{"formula": "La₃AgSnSe₇", "sg": "P6₃", "case": "(101̄0)-oriented surface", "xc": "ML-r2SCAN+rVV10", "ionization potential (IP) [eV]": 5.56}
{"formula": "β-Al₀.₅In₀.₂₅Ga₁.₂₅O₃–β-Al₁.₂₅Ga₀.₇₅O₃ heterointerface, strained to β-Al₁.₅In₀.₂₅Ga₀.₂₅O₃ (010)", "xc": "an ML model of a dielectric-dependent hybrid + SOC", "remark": "this method failed a lab check", "conduction band offset ΔEc (positive if lower in β-Al₀.₅In₀.₂₅Ga₁.₂₅O₃) [eV]": 1.16}